Estimates, from a fitted model

Table. ML-estimated volume per atom [Å^3].
Mo₃Rh₅ | 14.17
Rb4In2Pt7 | 23.8
KLiAs₂H₅C₂O₆ | 12.43
Rh₂Tl | 16.14
Cs₃K₆Mg₁₂Ga₆As₁₇ | 26.6
Sr₄LaB₃O₁₀ | 14.17
Mn₂H₃C₂N₃F₅ | 11.40
La₂Rh₆In₃ | 18.99